These calculated values have been blurred a little, so none is exact

Task: estimate the approximate r2SCAN result for interstitial Zr [+2] in HfO2 (P21/c) (monoclinic).
Answer: diffusion barrier (along [1 0 1]) 2.43 eV

Q: What does approximate HSE06 give for B on Si's site next to interstitial K in α-quartz SiO2 (P3221)?
A: The binding energy (positive if they attract) (Fermi level at mid-gap) is 1.02 eV.

Task: estimate the approximate HSE06 result for a complex of a vacant O site and a V_Si vacancy in zircon (ZrSiO4) (remark: v_O–v_Si can rearrange into a lower defect; v_Si can rearrange into a lower defect).
Answer: binding energy of the -2 complex 5.32 eV

Task: estimate the approximate HSE06 result for Cl substituting for S directly beside a vacancy on the S sublattice in zinc-blende ZnS (F-43m) (remark: the host may rearrange around Cl_S–v_S(0)).
Answer: binding energy, neutral complex from neutral partners 1.56 eV

Task: estimate the approximate HSE06 result for Zn substituting for Ga and In at a site normally held by Ga side by side in zinc-blende GaAs (F-43m).
Answer: reaction energy gain for In_Ga(0) + Zn_Ga(-1) → In_Ga–Zn_Ga(-1) 0.32 eV

Q: What does approximate HSE06 give for a complex of an empty N lattice site and the Ga-on-Al substitution at nearest-neighbour separation in wurtzite AlN (P63mc)?
A: The binding energy (positive if they attract) (Ga_Al(0) + v_N(0) → Ga_Al–v_N(0)) is 0.53 eV.

Task: estimate the approximate HSE06 result for the Be_Al substitutional defect next to one Te atom in place of a host As atom in zinc-blende AlAs.
Answer: binding energy for all-neutral constituents 2.6 eV

Q: What does approximate r2SCAN give for interstitial Cl atoms [-1] in bulk 2H-WSe2 (remark: r2SCAN's barrier changed by -0.29 eV from the smaller supercell to the larger, so it may not be converged in the cell's size)?
A: The hopping barrier for long-range diffusion (within the (0 0 1) plane) is 1.57 eV.

Q: What does approximate HSE06 give for phosphorus at a carbon site next to sulfur in place of one carbon atom in 4H-SiC?
A: The position of the +1/0 level above the VBM is 2.87 eV.

Q: What does approximate HSE06 give for N substituting for O next to N in place of one O atom in HfZrO4 (Pc) (an ordered alloy)?
A: The binding energy (positive if they attract) (N_O(+1) + N_O(+1) → N_O–N_O(+2)) is 3 eV.

Q: What does approximate HSE06 give for the 1NN complex of Ag on the Cd sublattice with a single In atom replacing Cd in sphalerite-type CdTe?
A: The fixed-charge binding energy (q = 0) is 0.4 eV.

Q: What does approximate HSE06 give for the Ge_Y-Zr_Y complex in cubic Y2O3 (Ia-3)?
A: The binding energy (positive if they attract) (Ge_Y(-1) + Zr_Y(+1) → Ge_Y–Zr_Y(0)) is 0.5 eV.